These calculated values have been blurred a little, so none is exact.

The approximate HSE06 hybrid DFT prediction for the highest saddle-point energy for solute jumps of vacancy-assisted diffusion of substitutional Mg on Ti sites in rutile TiO₂ (charge state -6) (remark: 1 of the search's elastic bands or relaxations gave no result, which could hide a lower path; The guest and the vacancy have formal charges of one sign, so they may repel, and be kept together only by the definition) is 1.54 eV.
Approximate HSE06 hybrid DFT predicts the highest saddle-point energy for solute jumps for vacancy-assisted diffusion of substitutional Ge on Si sites in 3C-SiC (charge state -1, unpaired electrons: 3) (remark: If the spin changes on the way, to 1 unpaired electrons, the barrier in r2SCAN could be as low as 3.52 eV; If the spin changes on the way, to 1 unpaired electrons, the barrier in HSE06 could be as low as 3.47 eV) to be 3.37 eV.
Next is S migration by the vacancy mechanism in In2O3 (Ia-3, bixbyite, on O's site, paired with a vacancy of O, charge +2), where approximate r2SCAN meta-GGA puts the highest saddle-point energy for solute jumps at 2.1 eV.
Here the highest saddle-point energy for solute jumps for vacancy-assisted diffusion of substitutional Al on Ta sites in WC-type TaN (remark: 2 of the search's elastic bands or relaxations gave no result, which could hide a lower path) is given by approximate r2SCAN meta-GGA as about 1.0 eV.
In the case of vacancy-assisted diffusion of substitutional Fe on Al sites in AlAs (charge state -3, unpaired electrons: 5), the highest saddle-point energy for solute jumps from approximate r2SCAN meta-GGA is about 1.15 eV.
The highest saddle-point energy for solute jumps that approximate HSE06 hybrid DFT assigns to vacancy-assisted diffusion of substitutional As on C sites in diamond-cubic C (charge state -1) (remark: r2SCAN's barrier changed by -0.77 eV from the smaller supercell to the larger, so it may not be converged in the cell's size) is about 8.8 eV.
Estimated highest saddle-point energy for solute jumps for Sc migration by the vacancy mechanism in GaSb (F-43m, zinc-blende, on Ga's site, paired with a vacancy of Ga, charge -3) (approximate r2SCAN meta-GGA): 0.81 eV.
Property: highest saddle-point energy for solute jumps; system: vacancy-assisted diffusion of substitutional Ru on Ta sites in bcc Ta; approximate r2SCAN meta-GGA value: about 2.03 eV.
